## CaLaY2Co intermetallic (space group P4/mmm)
ML-DFT (r2SCAN) results
reflectance at a wavelength of 633 nm: 54 %

## calcium copper sulfide CaCu3S3 (space group Pm-3n)
ML-DFT (r2SCAN) results
reflectance at a wavelength of 633 nm: 11 %

## RhCuAuZn (space group Pmmm)
ML-DFT (r2SCAN) results
reflectance at a wavelength of 633 nm: 56 %

## Nb2GaGe2Si (space group Pmma)
ML-DFT (r2SCAN) results
reflectance at a wavelength of 633 nm: 48 %

## MgZn3IrAu4 (space group Pm)
ML-DFT (r2SCAN) results
reflectance at a wavelength of 633 nm: 67 %

## barium palladium zinc phosphide Ba2Pd2Zn4P5 (space group I4/mmm)
ML-DFT (r2SCAN) results
reflectance at a wavelength of 633 nm: 32 %

## titanium tin telluride TiSnTe3 (space group P21/m)
ML-r²SCAN+rVV10 results
reflectance at a wavelength of 633 nm: 40 %

## Mg2Ti2AsPd8Pb (space group P-42m)
ML-DFT (r2SCAN) results
reflectance at a wavelength of 633 nm: 56 %

## BaAu2Bi2 intermetallic (space group Immm)
ML-r²SCAN+rVV10 results
reflectance at a wavelength of 633 nm: 54 %

## zirconium osmium boride Zr5Os2B8 (space group Immm)
ML-DFT (r2SCAN) results
reflectance at a wavelength of 633 nm: 50 %

## HfNiPt2 intermetallic (space group P4/mmm)
ML-DFT (r2SCAN) results
reflectance at a wavelength of 633 nm: 59 %

## Y3Ni2Ag4 intermetallic (space group C2/m)
ML-DFT (r2SCAN) results
reflectance at a wavelength of 633 nm: 59 %